Approximate values from a learned model for possibly hypothetical materials:

Crystal, Symmetry, System, Method, Remark, Formation energy E_f of the defect with charge -1 for a Fermi level at the top of the valence band [eV]
Hf3ZrS8, R-3m, "Fe on Hf's site, in the growth that favours it most", ML-r2SCAN+rVV10 with HSE06 band edges, further charges may be stable, 2.32
orthorhombic FeBO2Se, Cmc2_1, "selenium antisite on the boron site, at the allowed chemical potentials that minimize its formation energy", ML-r2SCAN with HSE06 band edges, further charges may be stable, 4.44
trigonal Y2O3 (yttrium sesquioxide), P-3m1, "substitutional tantalum on the yttrium site, at the allowed chemical potentials that minimize its formation energy", ML-r2SCAN with HSE06 band edges, further charges may be stable, 7.82
tetragonal WCoBO6, P4/nnc, "oxygen self-interstitial, at the allowed chemical potentials that minimize its formation energy", ML-r2SCAN with HSE06 band edges, further charges may be stable, 5.93
rhombohedral ordered In0.5Al0.5Sb, R3m, "substitutional tin on the antimony site, at the allowed chemical potentials that minimize its formation energy", ML-r2SCAN+rVV10 with HSE06 band edges, further charges may be stable, 0.70
LiNbO3, R3c, "Te on O's site, in the growth that favours it most", ML-r2SCAN with HSE06 band edges, further charges may be stable, 7.86
triclinic SrGeBi6O11, P-1, "oxygen self-interstitial, at the allowed chemical potentials that minimize its formation energy", ML-r2SCAN with HSE06 band edges, further charges may be stable, 2.61
MgZr2O5, Cmcm, "Mg vacancy, in the growth that favours it most", ML-r2SCAN with HSE06 band edges, further charges may be stable, 5.49
monoclinic CdSbP, C2, "substitutional iridium on the phosphorus site, at the allowed chemical potentials that minimize its formation energy", ML-r2SCAN+rVV10 with HSE06 band edges, further charges may be stable, 2.91
triclinic As2S3 (arsenious sulfide), P-1, "hydrogen at an interstitial site, at the allowed chemical potentials that minimize its formation energy", ML-r2SCAN+rVV10 with HSE06 band edges, further charges may be stable, 3.08
monoclinic Sr6SeS5, C2/m, "substitutional nitrogen on the sulfur site, at the allowed chemical potentials that minimize its formation energy", ML-r2SCAN+rVV10 with HSE06 band edges, further charges may be stable, 3.31
tetragonal ordered In0.75Al0.25Sb, I-42m, "substitutional magnesium on the indium site, at the allowed chemical potentials that minimize its formation energy", ML-r2SCAN+rVV10 with HSE06 band edges, further charges may be stable, 0.70
SbF3, P4/nmm, "interstitial Sb, in the growth that favours it most", ML-r2SCAN with HSE06 band edges, further charges may be stable, 6.06
monoclinic barium silver scandium selenide (BaAgScSe3), P2_1/m, "hydrogen at an interstitial site, at the allowed chemical potentials that minimize its formation energy", ML-r2SCAN+rVV10 with HSE06 band edges, further charges may be stable, 3.02
orthorhombic strontium magnesium oxide (SrMgO2), Cmcm, "magnesium vacancy, at the allowed chemical potentials that minimize its formation energy", ML-r2SCAN with HSE06 band edges, further charges may be stable, 4.19
Bi2SeS2, P21/c, "Se on Bi's site, in the growth that favours it most", ML-r2SCAN+rVV10 with HSE06 band edges, further charges may be stable, 2.00